| Crystal | Symmetry | System | Method | Remark | Result |
|---|---|---|---|---|---|
| CaBi<sub>2</sub>O<sub>6</sub> | P-31m, #162 | migration of the O interstitial, path: the easiest | ML-r2SCAN on a learned potential's paths | - | migration energy barrier 1.49 eV |
| AlN | P42/mnm | Ti on Al's site, in the growth that favours it most | ML-r2SCAN with HSE06 band edges | further charges may be stable | ΔH<sub>f</sub> (E<sub>F</sub> = E<sub>VBM</sub> + E<sub>g</sub>/2) 0.97 eV |
| amorphous P57Hf22Si21 oxynitride with 47% N | - | - | ML-r2SCAN+rVV10 | a learned potential made the glass | density (d) 4.30 g/cm^3 |
| NaPb<sub>2</sub>LaSe<sub>4</sub> | P2<sub>1</sub>, #4 | - | ML-HSE06 with spin-orbit coupling | - | predicted energy gap 1.40 eV |
| CoIr<sub>5</sub>Ga<sub>6</sub> | Cmmm, #65 | Co_Ir–Ir_Co double antisite, charge: 0 | ML-r2SCAN | - | site-exchange energy for two neighboring atoms -0.12 eV |
| Te3Ti2WO16 | P-1 | - | ML-HSE06 | - | predicted energy gap 3.31 eV |
| SrMg(111) [Pm-3m]/Si(111) [Fd-3m] interface, coincidence cell 3 | - | - | ML-r2SCAN+rVV10 | this method failed a lab check | work per unit area to separate the interface into two free surfaces 2.27 J/m^2 |
| Sr8Mn7O22 | P63/m | - | ML-r2SCAN+U | - | predicted energy gap 2.58 eV |
| NiSiO<sub>3</sub> | R-3, #148 | - | ML-r2SCAN+U | without LO-TO splitting | top zone-centre optical mode 802 cm-1 |
| Ni<sub>2</sub>BeSnS<sub>4</sub> | P-62c, #190 | at a temperature of 300 K | ML-r2SCAN | - | isotopically pure κ<sub>ph</sub> 3.04 W m⁻¹ K⁻¹ |
| Po<sub>24</sub>H<sub>20</sub>O<sub>2</sub>N<sub>8</sub>S<sub>16</sub>(110) slab | P-1, #2 | - | ML-r2SCAN+rVV10 | - | ionization energy 4.86 eV |
| SrRh2Zn3 | P-31m | (0001) surface | an ML model of the study of adsorption in HSE06 (starting from r2SCAN's structures) | - | HSE06 adsorption energy of F -1.84 eV |